Rough figures, taken from calculations and perturbed at random

approximate HSE06 run on 4H-SiC (space group P63mc), B on C's site next to a vacancy of C finished: defect-pair binding energy for B_C(-1) + v_C(0) → B_C–v_C(-1) = 0.39 eV
approximate HSE06 run on monoclinic HfO2 (space group P21/c), C_O substitution next to a Li_i interstitial (remark: the host may rearrange around C_O–Li_i(+7); C_O–Li_i(+7) may not be converged; the host may rearrange around C_O(+6); C_O(+6) may not be converged) finished: binding energy (positive if they attract) (C_O(+6) + Li_i(+1) → C_O–Li_i(+7)) = -0.89 eV